Estimates, from a fitted model

# ML-estimated lattice constant c [Å]; ML-estimated formation enthalpy [eV/atom]; ML-estimated linear thermal expansion coefficient [10⁻⁶/K]; ML-estimated Debye temperature [K]; ML-estimated melting point [K]
WRh$_{2}$O$_{6}$ (No. 136) 8.20 -1.49 6.0 450 1800
Sc5Fe19P12 (P-62m) 3.355 -0.77 12 500 1700
Lu$_{12}$Fe$_{2.68}$Pb$_{2.32}$ (No. 139) 7.71 -0.33 12 190 1500
FeSiAs$_{2}$ (No. 122) 9.53 -0.16 9 350 1200
Li$_{0.29}$Ag$_{0.71}$InSe$_{2}$ (No. 122) 12.60 -0.60 7.0 180 1100
Au$_{0.75}$Ag$_{0.25}$CrS$_{2}$ (No. 160) 25.17 -0.63 7.9 210 1400
Ca$_{3}$Ta$_{2}$NiO$_{9}$ (No. 164) 8.04 -3.08 10 490 2300
SrMg2As2 (P-3m1) 7.02 -1.08 14 350 1700
Zr$_{2}$Al$_{0.5}$Sn$_{0.5}$C (No. 194) 16.83 -0.86 8 470 2400
GdGa$_{8}$Cu$_{4}$ (No. 191) 7.01 -0.30 16 340 1100
La3HfGe0.5Bi4.5 (P63/mcm) 6.36 -0.93 14 180 1600
Cu4SbGa8 (I4/mmm) 8.88 -0.12 19 290 700
YbTi$_{5}$Ni (No. 123) 6.34 -0.14 11 300 1300
Cl$_{6}$SnSr (No. 166) 14.19 -1.77 26 170 680
NaGaCO5 (P63/mmc) 11.95 -1.79 17 460 1100
Cs$_{4}$Zr$_{2}$Te$_{3}$O$_{15}$ (No. 167) 14.25 -2.18 12 330 1600